crystal	symmetry	system	functional	remark	result
lithium thulium oxide (Li$_3$Tm$_4$O$_8$)	P-3m1	(0001)-oriented surface	ML-r²SCAN+rVV10	-	WF 5.04 eV
silicon-arsenic-tellurium-selenium glass (27 at.% Si, 4 at.% As, 27 at.% Te and 42 at.% Se)	-	-	ML-HSE	a learned potential made the glass	estimated bandgap energy with band tails omitted 2.25 eV
Sc-Y compound Sc$_7$Y	I4/mmm	-	ML-r²SCAN	-	estimated band gap 0.00 eV
V-Tl compound VTl	P4/nmm	(001)-oriented surface	an ML model of the study of adsorption in HSE06+D4 (starting from r²SCAN's structures)	-	H adsorption energy (HSE06+D4) 0.32 eV
lanthanum dicyanamide	Cmcm	-	ML-r²SCAN	-	high-frequency dielectric constant 2.96
Ru-Al compound Ru$_3$Al	P6$_3$/mmc	-	ML-GGA-PBEsol	-	electrical resistivity at 300 K 44.8 μΩ cm
YMnC2	Cmcm	Mn migration by the vacancy mechanism, path: the easiest	ML-r²SCAN on a learned potential's paths	-	migration barrier E$_m$ 2.45 eV
ytterbium uranium tungsten carbide (YbUW$_8$C$_8$)	P3m1	-	ML-r²SCAN	-	estimated band gap 0.00 eV
Pnma Ru2Si(001) on P21/c Pr2Si2O7(011)	-	-	ML-r²SCAN+rVV10 with HSE06 band edges	this method failed a lab check; 4f levels left out	n-type Schottky barrier height 3.44 eV
Pu2TlCuO5	P-1	-	ML-r²SCAN	-	static k value 20.7
C$_{18}$H$_{14}$N$_2$O$_4$ (110)	P-1	from the bulk band edges	ML-r²SCAN+rVV10	-	ionization potential (IP) 5.57 eV
In$_{0.1875}$Ga$_{0.8125}$As/GaAs heterojunction, coherently strained to (001)-oriented InP	-	-	ML-HSE06+SOC	this method failed a lab check	conduction band offset of GaAs with respect to In$_{0.1875}$Ga$_{0.8125}$As 0.14 eV
strontium chromium sulfide (SrCr$_6$S$_8$)	R-3	-	ML-r²SCAN+D4	-	bulk modulus B 55 GPa
lead sulfide (PbS$_5$)	P-3m1	(0001)-oriented surface	ML-r²SCAN+rVV10	-	surface formation energy 0.14 J/m2
Zn$_{16.4}$In$_{13.1}$Si$_{11.5}$O$_{59}$ glass	-	-	ML-r²SCAN+rVV10	a learned potential made the glass	mass density ρ$_m$ 5.06 g/cm³
indium hafnium nitride (InHfN$_2$)	R-3m	-	ML-GGA-PBEsol	-	E$_f$ -0.86 eV per atom